# Estimates from a network trained on simulations for known or invented materials

AgMg (110) coating on V-terminated SrVO₃ (001) | ML-r²SCAN+rVV10 (remark: this method failed a lab check) | work of separation (WoS): 1.58 J/m2
C12H11ClFeO (Fdd2) | ML-r²SCAN+rVV10 | formation enthalpy: -0.07 eV atom⁻¹
Na₂ZnBr₄ (Cmmm) | ML-HSE | predicted energy band gap: 4.73 eV
MgZn₂P₂ (C2/c), point defect V_P, Δμ at the growth limit of lowest defect ΔHf | ML-r²SCAN+rVV10 with HSE06 band edges (remark: further charges may be stable) | defect formation energy E^f for a mid-gap Fermi level: 1.89 eV
Hf₂Ga₃/6H-SiC (0001̄) | ML-r²SCAN with HSE06 band edges (remark: this method failed a lab check) | n-type Schottky barrier: 1.10 eV
AlFeMo₄O₁₅ (P4₃2₁2) | ML-r²SCAN+U and HSE06 | ε∞: 3.38
Cu₃As₇O₁₉ (P6₃/m) | ML-r²SCAN | ε∞: 3.98
LiRaVF6 (C2) | ML-r²SCAN+U | hole mass: 36 m_e
CsCoF₄·2H₂O (C2/c) | ML-r²SCAN+U | CBM effective mass: 45 m_e
junction between Si₀.₇₈₁₂₅Ge₀.₁₂₅Sn₀.₀₉₃₇₅ and Sn₀.₁₂₅Si₀.₈₇₅ grown on GaAs(110) | ML-HSE06 with spin–orbit coupling (remark: this method failed a lab check) | valence band offset of Si₀.₇₈₁₂₅Ge₀.₁₂₅Sn₀.₀₉₃₇₅ with respect to Si₀.₈₇₅Sn₀.₁₂₅: 0.02 eV
CaTi₂O₅ (Pbam), point defect P_Ti | ML-r²SCAN with HSE06 band edges (remark: further charges may be stable) | (+1/0) CTL above the VBM: 3.77 eV
Cs₂Mo₃O₁₀ (C2/c) | ML-r²SCAN (remark: without LO-TO splitting) | highest Γ-point phonon frequency: 977 cm^-1
SnNb₂O₇ (Cc), point defect Mo_Nb | ML-r²SCAN with HSE06 band edges (remark: further charges may be stable) | (+1/0) CTL above the VBM: 3.16 eV
Mg₅Zr₂Ni₂O₁₃ (P2), (021) facet | ML-r²SCAN | γ_surf: 1.52 J/m2
β-Al0.5Ga1.5O3/β-AlIn0.5Ga0.5O3 on β-AlIn0.25Ga0.75O3(010) | an ML model of a dielectric-dependent hybrid with spin–orbit coupling (remark: this method failed a lab check) | valence band offset of β-Al₀.₅Ga₁.₅O₃ with respect to β-AlIn₀.₅Ga₀.₅O₃: 0.10 eV
Cu₃Se₂/GaAs (001) | ML-r²SCAN | specific interfacial energy: 0.40 J/m2
Mg₃AlSb₃ (Pnma), (101) facet, from the bulk band edges | ML-HSE | E_vac − E_VBM: 4.04 eV
Ag₂BeGeSe₄ (I4̄), point defect Ca_Ag | ML-HSE (remark: further charges may be stable) | (+1/0) CTL above the VBM: 1.68 eV
glassy P₅S₂₄Sb₃₇Te₃₄ | ML-r²SCAN with HSE06's shift (remark: a learned potential made the glass; this method failed a lab check) | predicted optical band gap (Tauc): 0.91 eV
Zr₂NiIr (Amm2) | ML-r²SCAN | predicted energy band gap: 0.00 eV
Ca₂La₃Pt₃ (P6₃/mcm), (0001) facet | ML-r²SCAN | work function Φ: 2.64 eV
TiIrBi (F-43m), (110) surface | ML-r²SCAN+rVV10 | γ_surf: 1.66 J/m2
Rh₂InMg₃ (Fmm2) | ML-r²SCAN | G: 44.7 GPa
barium perchlorate (Fddd) | ML-HSE | predicted energy band gap: 8.01 eV